Estimates, from a fitted model

# ML-estimated bandgap [eV]; ML-estimated mean atomic volume [Å³ per atom]
Ni0.5Zn0.5S: 1.16 16.87
BaScBO3F2 (space group #174): 5.97 12.98
LiErS2: 3.59 20.3
Cd0.9In0.05Sb0.1Te0.95: 1.27 33.5
RbSrBr3: 6.26 37.5
BeSnP2: 1.63 19.68
BiBr0.9OCl0.1: 2.75 20.6
SbPRu: 0.59 17.61
Sr6In2GeSe11: 2.24 27.9
TiCo0.66Ni0.34O3: 2.22 10.32
Na0.2I0.8: 1.59 42.3
Ca0.9Sr0.1ClF: 7.84 17.60
Nd2Bi3Se7I: 0.85 29.2
Ce2Ga0.33SbS3Se2: 1.30 25.1
Tb4InYS9: 2.10 22.1
Ca0.01Pb0.99Te0.5S0.15O0.35: 0.71 27.4